Machine-learning estimates (not simulated directly):

largely disordered Sc₃Pt on an a-HfSiO₄ substrate by ML-r²SCAN (remark: a learned potential made the glass) -> work of separation W_sep without relaxation 3.59 J m-2
Sr₃Ca on an a-ZrO₂ substrate by ML-r²SCAN (remark: a learned potential made the glass) -> work of separation W_sep without relaxation 3.11 J m-2
largely disordered Be3Au on amorphous Al2O3 by ML-r²SCAN (remark: a learned potential made the glass) -> work of separation W_sep without relaxation 2.72 J m-2
crystalline Ru3MgN4 on amorphous ZrO2 by ML-r²SCAN (remark: a learned potential made the glass) -> work of separation W_sep without relaxation 2.14 J m-2
Zn3K on amorphous SiO2 by ML-r²SCAN (remark: a learned potential made the glass) -> work of separation W_sep without relaxation 1.37 J m-2
crystalline MoC on amorphous SiO2 by ML-r²SCAN (remark: a learned potential made the glass) -> work of separation W_sep without relaxation 0.72 J m-2
HfNb on an a-Al₂O₃ substrate by ML-r²SCAN (remark: a learned potential made the glass) -> work of separation W_sep without relaxation 3.61 J m-2
Tc₃Cu on an a-ZrO₂ substrate by ML-r²SCAN (remark: a learned potential made the glass) -> work of separation W_sep without relaxation 2.15 J m-2